Estimates, from a fitted model

Each compound, then its ML-estimated band gap E_g [eV]
YbBiP2O8 = 3.5
Fe1.8Co0.2O3 = 2.1
Cd0.99Pd0.01Se = 1.7
HgTeI0.9Nb0.1 = 1.6
MgSb = 0.73
AgFe0.05Yb0.95O2 = 3.4
K(BiS2)2 = 1.3
Cd4Lu0.3Bi0.7B3O10 = 3.2
Sn0.6Ge0.4O = 1.4
YBiSSeO = 0.60
Cd0.9Zn0.1As2 = 1.0
Ba5Ca2Si4N10 = 3.0
K0.7Na0.3YbS2 = 2.6
rhombohedral RbLuS1.25O0.75 (R-3m, rhombohedral) = 4.1
Zn4GeO6 = 3.7
Ga0.94In0.06As0.113Sb0.887 = 0.63
Sr2.9Eu0.1Al2O6 = 5.5
Sn0.7Pb0.3Br2 = 3.1
Cs2Nd2Ti3S10 = 1.2
Al2SnGeS6 = 2.2
Eu0.04Gd1.96ScNbO7 (Fd-3m) = 4.0
hexagonal LaCd2.97Mg0.03As3 (P6_3/mmc, hexagonal) = 0.38
Y0.11La0.89N = 1.5
monoclinic Cs3Ho3Te11 (P2_1/c, monoclinic) = 1.0
FeGa2.92Al0.08 = 0.41
Ge2As2O9 = 4.8
KLuS4 = 2.5
Zn0.3Mg0.7S = 4.4
GeTe3O8 = 4.1
SiP4Sn4 = 0.9
Al0.9Ga0.1N = 5.7
K3CdB4.98La0.02O10 = 3.7